About these data: all values are estimated by a machine-learned model of the named method and are neither calculated nor measured. Some random noise has been added.

The value we adopt for the ML-HSE06 binding energy (positive if they attract) (between neutral defects) of a Cd dopant on an Al site paired with a Mo dopant on a La site (CdAl–MoLa) in rhombohedral lanthanum aluminium oxide (R-3c) is 1.7 eV.
The dopant segregation energy (best interface site relative to the semiconductor interior, negative if the interface is preferred) that ML-r2SCAN assigns to Ti$_{0.8}$B$_{0.2}$O$_{1.63}$N$_{0.18}$ on SiGe (100) with an interstitial sodium atom at the interface (remark: an idealized interface; a learned potential made the glass) is -3.22 eV.
Property: interface segregation energy (referenced to the dopant inside the semiconductor, negative if the best interface site attracts it); system: a single aluminum atom replacing Si at the interface of SiGe (100) with an overlayer of Li (remark: an idealized interface); ML-r2SCAN value: -0.9 eV.
In the case of a layer of Ru (0001) on a substrate of Hf-ended aluminium diboride-type HfB$_2$ (0001) with 3.4 oxygen atoms per square nanometre sandwiched between them (remark: this method has passed no lab check, and failed one on pairs that react), the interfacial work of separation (both surfaces relaxed, impurity retained by the one that binds it more strongly) from ML-r2SCAN+rVV10 is 3.7 J/m^2.
Note on V (110)/rhombohedral perovskite-type LaAlO$_3$ (11$\bar{2}$0) with 1/4 ML of boron between film and substrate (remark: not checked against measurements): interfacial work of separation with ML-r2SCAN is about 1.70 J/m^2.
In this work, the association energy for neutral pair from neutral constituents (isolated defects minus complex) for Ru_Al–As_O in θ-Al2O3 (C2/m) at the ML-HSE06 level is 1.72 eV.
With the ML-r2SCAN functional, the relaxed separation energy per unit area for Pt (111) deposited over 12.3 atoms of oxygen per square nanometre on orthorhombic perovskite-type LaInO$_3$ (001) (remark: not checked against measurements) works out to 0.7 J/m^2.
